Estimates, from a fitted model

RT ML-estimated average volume per atom of Cu2Hg2S0.2Se0.8F6: 14.49 Å³
For B2H12Li3Se7N2 [P21], the room-temperature ML-estimated average atomic volume is 14.81 Å³ per atom.